{"formula": "V5P2Te4", "sg": "R-3m, rhombohedral", "xc": "ML-r2SCAN+rVV10", "bulk modulus [GPa]": 54}
{"formula": "Am2TeO6", "sg": "P2/c", "case": "(013) surface", "xc": "ML-r²SCAN", "ionization energy [eV]": 5.12}
{"formula": "Ag(110)–single-layer Sb2Te3 interface", "xc": "ML-r2SCAN+rVV10", "unrelaxed work of separation [J/m²]": 0.87}
{"formula": "Hf3Ge2 contact on Si(110)", "xc": "ML-r2SCAN with HSE06 band edges", "remark": "this method failed a lab check", "electron barrier [eV]": 0.35}
{"formula": "YPuO4 (yttrium plutonium oxide)", "sg": "C2/c, monoclinic", "xc": "ML-HSE06", "electronic permittivity": 5.07}
{"formula": "intermetallic Ba12Sr2Mg", "sg": "C2/m, monoclinic", "case": "(10-1) slab", "xc": "ML-r²SCAN", "work function [eV]": 2.35}
{"formula": "amorphous (SnO2)0.649(Ta2O5)0.162(In2O3)0.101(Ga2O3)0.088", "xc": "ML-r²SCAN", "remark": "a learned potential made the glass", "static dielectric constant": 15.4}
{"formula": "amorphous (Ta2O5)0.333(GeO2)0.667", "xc": "ML-r2SCAN+rVV10", "remark": "a learned potential made the glass", "density [g/cm³]": 5.76}